amorphous Si49Cu26La25 oxide | ML-r²SCAN+rVV10 (remark: a learned potential made the glass) | density (d): 4.2 g/cm3
amorphous In–Si–Te (38 at.% In, 22 at.% Si and 40 at.% Te) | ML-r²SCAN+rVV10 (remark: a learned potential made the glass) | density (d): 5.4 g/cm3